These calculated values have been blurred a little, so none is exact

compound  symmetry  system  method  remark  result
β-Ga2O3  C2/m  Ge on Ga's site next to Ti on Ga's site  approximate HSE06  -  transition level above valence band (+2/+1) 3.23 eV
α-Al2O3  -  Y–Zr complex (Y(Al)–Zr(Al))  approximate HSE06  some electrons of Y_Al–Zr_Al(-2) may be the host's own  transition level above valence band (-1/-2) 7.49 eV
diamond cubic Si  -  Zn–Co complex (Zn(Si)–Co(i))  approximate HSE06  -  transition level above valence band (+1/0) 0.51 eV
hexagonal GaN  -  Mn–Zn complex (Mn(Ga)–Zn(Ga))  approximate HSE06  -  transition level above valence band (0/-1) 0.83 eV
zinc-blende InP  F-43m  C on P's site next to a vacancy of In  approximate HSE06  C_P–v_In(+1) can rearrange into a lower defect; C_P–v_In(0) can rearrange into a lower defect; C_P–v_In can rearrange into a lower defect  transition level above valence band (+1/0) 0.69 eV
beta-Si3N4  P63/m  Al on Si's site next to Mg on Si's site  approximate HSE06  -  transition level above valence band (0/-1) 0.56 eV
tetragonal GeO2  -  N–N complex (N(O)–N(O))  approximate HSE06  the host may rearrange around N_O–N_O(+4)  transition level above valence band (+4/+3) 0.52 eV